However they are worded, all statements below give machine-learned estimates of the named method's results, not calculations or measurements. Some random noise has been added.

In the ML-estimated r2SCAN+rVV10 description of the Pb(001)/Sn-ended Zr2SnC(0001) (211 MAX structure) stack with F at 2.2 atoms per nm² between the layers (remark: this method has passed no lab check, and failed one on pairs that react), the work of separation (relaxed, with the impurity staying on whichever surface gives the lower energy) is 1.1 J/m².
The entry for the nearest-neighbour configuration of a single C atom replacing O and interstitial Zr in cuprite Cu2O records the ML-estimated HSE06 pair binding energy (energy of the isolated neutral defects minus that of the neutral pair) as 2.17 eV.
Going by ML-estimated HSE06, the binding energy (neutral pair relative to its separate neutral parts, positive if bound) for an extra Ru atom between lattice sites immediately neighbouring one Al atom in an interstitial position in SiGe (F-43m) should be 1.0 eV.
If ML-estimated r2SCAN is used for Al substituting for Si at the interface that Si(111) forms with Lu (hcp) (remark: an idealized interface), the resulting bulk-to-interface segregation energy is -1.3 eV.
The binding energy of the added interstitial obtained with ML-estimated HSE06 for a cluster of three Be substituted next to a vacancy in silicon after capturing the N interstitial (remark: all defects neutral) is about 3.79 eV.
For a system consisting of the CuAu(101)-on-Si-ended La2SiO5(010) (X1 oxyorthosilicate structure) interface carrying 3.2 F atoms per square nanometre (remark: this method failed a lab check: a work of adhesion's change between two substrates), the ML-estimated r2SCAN+rVV10 relaxed film-substrate work of separation is 1.5 J/m².
The predicted separation energy per unit area (after relaxation, impurity kept on the side that minimizes the energy) for Ag(111) on Si-ended V3Si(111) (A15 structure) with N impurities at 6.2e14 cm⁻² where the two meet (remark: this method has passed no lab check, and failed one on pairs that react), using ML-estimated r2SCAN+rVV10, is 1.4 J/m2.
For the defect binding energy (pair and separate parts all uncharged, positive means bound) of one Ta atom in place of a host W atom adjacent to one Si atom in place of a host W atom in bulk 2H-WSe2, ML-estimated HSE06 yields -0.35 eV.
With the ML-estimated r2SCAN functional, the relaxed work of separation (cost per unit area of detaching the film, with the impurity on the more favourable face) for a film of Ir(111) on SrO(110) (rock salt structure) with Cl at an areal density of 12.5 nm^-2 at the interface (remark: not checked against measurements) works out to 0.9 J/m2.
Estimated pair binding strength (energy by which the neutral pair lies below its separate neutral constituents) for one H atom in an interstitial position immediately neighbouring a single Nb interstitial in SiGe, ordered as zinc blende (the real alloy is random) (ML-estimated HSE06): 0.95 eV.
Q: What is the ML-estimated HSE06 neutral complex binding energy for the V_Ga defect and substitutional Cr on the Ga site on neighbouring sites in GaSb (F-43m)? A: 0.63 eV.
According to ML-estimated r2SCAN+rVV10, the interfacial work of separation for an overlayer of Pd(111) on rutile-type OsO2(110) with an amount of B equivalent to 0.40 ML at the buried interface (remark: this method has passed no lab check, and failed one on pairs that react) equals 2.15 J/m2.
Note on TiN(001) deposited over a sheet density of 1.1e15 N atoms per cm² on Zr-ended orthorhombic perovskite-type SrZrO3(010) (remark: this method failed a lab check: a work of adhesion's change between two substrates): relaxed separation work with ML-estimated r2SCAN+rVV10 is about 0.4 J/m2.
When a single Zn atom replacing Si at the Si(001) face beneath a layer of Pt3Sn (remark: an idealized interface) is treated with ML-estimated r2SCAN, the segregation energy per atom (most stable interface position minus a position inside the semiconductor) is -1.5 eV.
The short answer is that the ML-estimated HSE06 pairing energy (isolated neutral defects minus neutral pair, positive if bound) for vanadium occupying one In site next to an extra Fe atom between lattice sites in InGaAs2 is about 1.5 eV.
